Values estimated by a neural network for materials that may not exist (not first-principles results).

With ML-DFT-r2SCAN, we obtain for Ba3IrIn3 (F-43m) an interband ε2 (1.25 eV) of 18.3.
Calculations on Bi2Rh (C2/m, monoclinic) with ML-r2SCAN+rVV10 yield an interband ε2 (1.25 eV) of 30.6.
Calculations on In5Rh2Ca (Immm, orthorhombic) with ML-DFT-r2SCAN yield an interband ε2 (1.25 eV) of 29.0.
Calculations on Sr6Zr6NiAgB2 (Cm) with ML-DFT-r2SCAN yield an interband ε2 (1.25 eV) of 22.3.
Calculations on Au2Ag2Ga4Ti (P3m1, trigonal) with ML-DFT-r2SCAN yield an interband ε2 (1.25 eV) of 41.8.
Calculations on ScRuSe (P63/mmc) with ML-DFT-r2SCAN yield an interband ε2 (1.25 eV) of 13.1.
With ML-DFT-r2SCAN, we obtain for SnZn2Ta5 (Fmmm, orthorhombic) an interband ε2 (1.25 eV) of 29.0.
Calculations on Au6As2SeTe3 (C2/m, monoclinic) with ML-r2SCAN+rVV10 yield an interband ε2 (1.25 eV) of 29.9.
With ML-DFT-r2SCAN, we obtain for Sc5Hf5Si6 (Amm2) an interband ε2 (1.25 eV) of 20.6.
With ML-DFT-r2SCAN, we obtain for LaCaAgZn (F-43m) an interband ε2 (1.25 eV) of 15.2.
Calculations on Sc2NiRhCu2Al2 (P-4m2) with ML-DFT-r2SCAN yield an interband ε2 (1.25 eV) of 20.3.
Calculations on Al5Ga4Sn (C2/m, monoclinic) with ML-DFT-r2SCAN yield an interband ε2 (1.25 eV) of 61.
Calculations on Ga2PtIn5 (I4/mcm, tetragonal) with ML-DFT-r2SCAN yield an interband ε2 (1.25 eV) of 58.8.
Calculations on GaSc5 (I4/mcm) with ML-DFT-r2SCAN yield an interband ε2 (1.25 eV) of 28.6.
Calculations on NdMg2Cu9 (P63/mmc) with ML-DFT-r2SCAN yield an interband ε2 (1.25 eV) of 27.9.
Calculations on ZnNi2Sr3 (P4/mmm, tetragonal) with ML-DFT-r2SCAN yield an interband ε2 (1.25 eV) of 18.7.
With ML-DFT-r2SCAN, we obtain for Pd5Cu2Cr3Ta5 (I-4m2, tetragonal) an interband ε2 (1.25 eV) of 34.6.
Calculations on Al2Pa (P6/mmm, hexagonal) with ML-DFT-r2SCAN yield an interband ε2 (1.25 eV) of 39.1.
With ML-DFT-r2SCAN, we obtain for Ga2CoNi3Y2 (P3m1, trigonal) an interband ε2 (1.25 eV) of 24.2.
Calculations on ZrPtSn (P-62m) with ML-DFT-r2SCAN yield an interband ε2 (1.25 eV) of 22.8.
With ML-DFT-r2SCAN, we obtain for Pt6Cu5Ga (C2/m) an interband ε2 (1.25 eV) of 24.0.
With ML-DFT-r2SCAN, we obtain for PtRuPdAgIn3 (P3m1, trigonal) an interband ε2 (1.25 eV) of 24.0.
With ML-DFT-r2SCAN, we obtain for Pt2Ir3Sn2La2Sr2 (P-1, triclinic) an interband ε2 (1.25 eV) of 23.2.
Calculations on PbGaPt4Y2 (P-3m1, trigonal) with ML-DFT-r2SCAN yield an interband ε2 (1.25 eV) of 23.1.